ML-r2SCAN predicts that Cd2 K1 O10 Te2 Tl1(013) surface in I2₁2₁2₁ has a surface formation energy of 0.9 J m⁻².
ML-r2SCAN predicts that Cu1 Pd4(103) surface in I4/mmm has a surface formation energy of 1.7 J m⁻².
ML-r2SCAN gives C3 Lu1 Ta2(013) surface in Immm a surface formation energy of 1.8 J m⁻².
ML-r2SCAN+rVV10 predicts that aluminum oxychloride(11-20) surface in R3m has a surface formation energy of 1.0 J m⁻².
ML-r2SCAN+rVV10 gives the (001) surface of ZrCl4 in I4/mmm a surface formation energy of 0.1 J m⁻².
ML-r2SCAN gives Ge3 P3 W8(001) surface in Ibca a surface formation energy of 1.5 J m⁻².
ML-r2SCAN gives the (001) surface of AlSi2AsS6 in P-1 a surface formation energy of 0.0 J m⁻².
ML-r2SCAN predicts that the (100) surface of Ba3Sr3Ir4O12 in F-43m has a surface formation energy of 1.0 J m⁻².
ML-r2SCAN predicts that AlB2-type ytterbium disilicide(11-20) surface has a surface formation energy of 0.8 J m⁻².
ML-r2SCAN+rVV10 predicts that La5 Na1 Sn1 Te5(10-11) surface in P-3m1 has a surface formation energy of 0.7 J m⁻².
ML-r2SCAN predicts that Cu1 Ni1 Y2(10-1) surface in P2₁/m has a surface formation energy of 1.1 J m⁻².
ML-r2SCAN gives N5 Sc1 Ti4(10-13) surface in P3m1 a surface formation energy of 2.0 J m⁻².
ML-r2SCAN predicts that B3 Li1 Na1 Si1(01-15) surface in R-3m has a surface formation energy of 1.0 J m⁻².
ML-r2SCAN+rVV10 gives sodium antimony disulfide(110) surface in C2/c a surface formation energy of 0.3 J m⁻².
ML-r2SCAN predicts that the (0001) surface of Ce2O2Se in P-3m1 has a surface formation energy of 0.8 J m⁻².
ML-r2SCAN predicts that the (100) surface of La8Sc8SbAsTe12S8Br2 in P1 has a surface formation energy of 0.5 J m⁻².
ML-r2SCAN gives Ge4 Li1 S8(111) surface in F-43m a surface formation energy of 0.1 J m⁻².
ML-r2SCAN+rVV10 predicts that As1 Ge1 K1(10-10) surface in P6₃mc has a surface formation energy of 0.6 J m⁻².
ML-r2SCAN gives Au6 Co2 Mn2 Mo3 Nb3(11-21) surface in P-3 a surface formation energy of 1.8 J m⁻².
ML-r2SCAN predicts that the (0001) surface of PdLi in R-3m has a surface formation energy of 1.1 J m⁻².
ML-r2SCAN gives zinc hexafluorosilicate(3-1-21) surface in R-3 a surface formation energy of 0.6 J m⁻².
ML-r2SCAN gives the (010) surface of Ag2HgSnSe3S in P1 a surface formation energy of 0.3 J m⁻².
ML-r2SCAN predicts that Ca1 In1 Pd2 Sn1(103) surface in P4/nmm has a surface formation energy of 0.9 J m⁻².
ML-r2SCAN gives ordered Hf₀.₅Zr₀.₅N(0001) surface in R-3m a surface formation energy of 2.9 J m⁻².